Estimated by a model fitted to DFT

We ran surrogate HSE06 on Be occupying one Zn site adjacent to the Ta-on-Zn substitution in B4 ZnO (remark: shallow levels aren't counted) and found that its thermodynamic charge transition level (+2/+1) from the valence band is 2.23 eV.
We ran estimated HSE06 on substitutional Nb on the La sublattice next to an O vacancy in hexagonal La2O3 and found that its binding energy (positive if they attract) (Nb_La(-1) + v_O(-2) → Nb_La–v_O(-3)) is 0.95 eV.
We ran surrogate HSE06 on a nearest-neighbor pair of a Mn interstitial and Te substituting for Si in Si-I (remark: shallow levels aren't counted) and found that its transition level below conduction band (+1/0) is 0.01 eV.
When a nearest-neighbor pair of a nickel interstitial and chlorine replacing a phosphorus atom in zinc-blende GaP is calculated with ML-predicted HSE06, the fixed-charge binding energy for Cl_P(+2) + Ni_i(0) → Cl_P–Ni_i(+2) is 0.2 eV.